Output of a DFT surrogate for known or invented materials (not simulated directly).

According to ML-DFT (r2SCAN), tetragonal Pt7ZnSi2(001) surface [I4/mmm] has a surface energy per unit area of 1.71 J m⁻².
At the ML-r²SCAN+rVV10 level, triclinic BaAlGaAs2 [P-1] shows a compression modulus of 49.0 GPa.
At the ML-DFT (r2SCAN) level, a neutral O vacancy in AlDyO3 [Ibca] (O-rich) shows a defect formation enthalpy ΔHf of 6.80 eV.
According to ML-DFT (r2SCAN), glassy Si-Sr-Mg-O-N (cation ratio Si:Sr:Mg = 65:18:17, N/(N+O) = 0.24) (remark: a learned potential made the glass) has a predicted band gap Eg including band-tail states of 3.52 eV.